Estimated by a model fitted to DFT

crystal & symmetry & system & functional & remark & result \\
\hline
4H-SiC & - & Ge on Si's site next to I on Si's site & ML-HSE06 & - & binding energy (positive if they attract) (Fermi level at the conduction band's bottom) -0.07 eV \\
monoclinic ZrO2 & P21/c & Al at a Zr site next to substitutional W on the Zr sublattice & surrogate HSE06 & - & fixed-charge binding energy for Al_Zr(-1) + W_Zr(-1) → Al_Zr–W_Zr(-2) -0.07 eV \\
monoclinic HfO2 & - & Ag substituting for Hf directly beside a single Ta atom replacing Hf & estimated HSE06 & - & binding energy for Ag_Hf(-1) + Ta_Hf(+1) → Ag_Hf–Ta_Hf(0) 0.42 eV \\
wurtzite GaN & - & single Ga vacancy adjacent to substitutional Li on the Ga site & ML-HSE06 & shallow levels aren't counted & -2/-3 level relative to the VBM 2.37 eV \\
bixbyite In2O3 & - & Mg in place of one In atom next to Sr replacing an In atom & estimated HSE06 & - & binding energy of the neutral pair 1.01 eV \\
alpha-quartz SiO2 & - & Ca-on-Si substitution paired with the Be_i defect at nearest-neighbour distance & ML-HSE06 & - & binding energy for E_F pinned at mid-gap 4.14 eV \\
h-BN & P63/mmc & substitutional Si on the B site in the first coordination shell of N substituting for B & ML-estimated HSE06 & - & binding energy (positive if they attract) (between neutral defects) 1.08 eV \\
zinc-blende GaAs & - & C on Ga's site next to Cl on As's site & ML-estimated HSE06 & - & association energy for C_Ga(-1) + Cl_As(0) → C_Ga–Cl_As(-1) 1.54 eV \\
Ge & Fd-3m & 0 state of Cr in interstitial configuration, diamond-cubic & ML-estimated HSE06 & - & kinetic barrier to long-range diffusion 0.55 eV \\
bulk 2H-WSe2 & - & nearest-neighbour configuration of a single Ca atom replacing W and Sc substituting for W & ML-HSE06 & - & stabilization energy of the pair in Ca_W(0) + Sc_W(0) → Ca_W–Sc_W(0) 1.34 eV \\
w-AlN & - & K substituting for Al and a single N vacancy side by side & estimated HSE06 & shallow levels aren't counted & +3/+2 thermodynamic level (from VBM) 0.3 eV \\
hafnon, HfSiO4 & - & aluminum replacing a silicon atom next to a Mo_Si substitution & estimated HSE06 & shallow levels aren't counted & transition level above valence band (0/-1) 4.1 eV \\